Learned estimates of DFT results for possibly hypothetical materials (not calculations):

BaPt6O12 (P4/n), neutral Ba vacancy, Ba-rich / ML-r2SCAN meta-GGA / change of net moment 0.1 μB
cubic Nb$_{3}$Ir$_{3}$C (Fd-3m), neutral iridium-site vacancy, under iridium-rich conditions / ML-r2SCAN meta-GGA / change of net moment 0.0 μB